Estimated by a model fitted to DFT

CuZn(110)/HfC(001) (rock salt type) by ML-predicted r2SCAN+rVV10 (remark: this method has passed no lab check, and failed one on pairs that react) => work of separation 2.23 J/m²
cubic V3Si(100)/cubic Mo3Si(100) by ML-predicted r2SCAN+rVV10 => work of separation 5.12 J/m²
TaN(11-20) (P-6m2)/hexagonal Ti(10-11) by ML-predicted r2SCAN+rVV10 => work of separation 4.88 J/m²
Li(110)/Ni2Si(100) (Co2Si type) by ML-predicted r2SCAN+rVV10 (remark: this method has passed no lab check, and failed one on pairs that react) => work of separation 2.41 J/m²
cubic V3Sn(100)/cubic BAs(111)B by ML-predicted r2SCAN+rVV10 (remark: this method failed a lab check: work of separation) => work of separation 3.05 J/m²
hexagonal Tb(0001)/hexagonal Zr2InN(10-10) by ML-predicted r2SCAN+rVV10 => work of separation 2.12 J/m²
cubic Nb3Sn(111)/cubic La(111) by ML-predicted r2SCAN+rVV10 => work of separation 2.73 J/m²
P63/mmc Ti2GaN(0001) on P4/mbm RbAlF4(100) by ML-predicted r2SCAN+rVV10 (remark: this method failed a lab check: work of separation) => work of separation 0.66 J/m²
monoclinic InTaO4(11-1)/cubic MgTe2(100) by ML-predicted r2SCAN+rVV10 => work of separation 0.78 J/m²
P4132 Ta3Al2C(100) on I41/amd Zr9S2(001) by ML-predicted r2SCAN+rVV10 => work of separation 4.46 J/m²
Pm-3m NbRh3(110) on P21/m MoTe2(001) by ML-predicted r2SCAN+rVV10 => work of separation 1.84 J/m²
tetragonal Ba2ZnN2(110)/hexagonal MgMoN2(10-10) by ML-predicted r2SCAN+rVV10 => work of separation 1.64 J/m²
Pm-3m RuAl(110) on Pm-3m SrTl(111) by ML-predicted r2SCAN+rVV10 => work of separation 2.09 J/m²
cubic VH2(110)/rhombohedral RbDyS2(10-14) by ML-predicted r2SCAN+rVV10 (remark: this method failed a lab check: work of separation) => work of separation 1.3 J/m²
P4/mbm Ta3B2(111) on F-43m TiCoSb(110) by ML-predicted r2SCAN+rVV10 (remark: this method failed a lab check: work of separation) => work of separation 3.56 J/m²
trigonal Co2AlSi2(01-11)/orthorhombic ScGe(010) by ML-predicted r2SCAN+rVV10 => work of separation 2.39 J/m²